Task: estimate the ML-r²SCAN result for the (010) surface of YCoSi2 (Cmcm).
Answer: electron work function 4.7 eV

Q: What does ML-r2SCAN+rVV10 give for the Pt₅C₂ (310) surface (C2/c, monoclinic)?
A: The electron work function is 5.6 eV.

Task: estimate the ML-r²SCAN result for the Zr₅As₄ (101̄1) surface (P6₃/mcm, hexagonal).
Answer: electron work function 3.6 eV

Task: estimate the ML-r²SCAN result for the Cu₇Ag (100) surface (P1̄, triclinic).
Answer: electron work function 4.6 eV

Task: estimate the ML-r²SCAN result for the Sc₃P₄ (001) surface (Immm, orthorhombic).
Answer: electron work function 3.7 eV

Q: What does ML-r²SCAN give for the (201) surface of Ho2Pd2In (P4/mbm)?
A: The electron work function is 3.6 eV.

Q: What does ML-r²SCAN give for the Li₄O (010) surface (Cmce, orthorhombic)?
A: The electron work function is 2.7 eV.

Q: What does ML-r²SCAN give for the MgAu₂In₂ (100) surface (Pmmn, orthorhombic)?
A: The electron work function is 4.3 eV.

Task: estimate the ML-r²SCAN result for the Th₂RuSi₃ (112) surface (Imm2, orthorhombic).
Answer: electron work function 3.7 eV

Task: estimate the ML-r2SCAN+rVV10 result for the Sr₃Si₂P₂ (101̄) surface (P2₁/m, monoclinic).
Answer: electron work function 2.4 eV

Q: What does ML-r2SCAN+rVV10 give for the Pd₅SbSe₂ (001) surface (I4/mmm, tetragonal)?
A: The electron work function is 5.0 eV.

Q: What does ML-r²SCAN give for the CoFe₂ (101̄1) surface (P3̄m1, trigonal)?
A: The electron work function is 4.1 eV.